Learned estimates of DFT results:

According to ML-r2SCAN, Li3Tm2SbS7 (P4/mmm) has an in-plane (ab) hole effective mass of 0.68 m_e.
According to ML-r2SCAN, Ba2AuIn4Sb3 (P4mm) has a spin-orbit-corrected cohesive energy E_coh of 3.07 eV per atom.
According to ML-r2SCAN, LaRh2SiGe (P4/nmm) has a C44 of 62.1 GPa.
According to ML-r2SCAN, SrIn3 (P63/mmc) has a C33 of 62 GPa.
According to ML-r2SCAN, AgZr3Co2 (Fmm2) has a magnetic ordering temperature in the mean-field approximation of 263 K.
At the ML-r2SCAN level, Ca3YCo3Pt12 (C2/m) shows an ε_2 at 633 nm of 24.3.
At the ML-r2SCAN level, Ta3B4 (Immm) shows a C33 of 589 GPa.
According to ML-r2SCAN with spin–orbit coupling, Cs2UO2(V2O7) (Pmmn) has an E_g (r2SCAN+SOC) of 2.16 eV.
At the ML-r2SCAN level, Fe2CuAg (R3m) shows a plasmonic FOM (−Re ε/Im ε) at 633 nm of 0.53.
According to ML-r2SCAN, Ta6Ti (R-3) has a density of states at the Fermi level of 1.23 per eV per atom.
At the ML-r2SCAN level, Mg2CoN3 (Cmc21) shows a mean sound velocity v_m of 4.00 km/s.
At the ML-r2SCAN+U and HSE06 level, NaBiS4O10 (Pnc2) shows a linear birefringence of 0.077.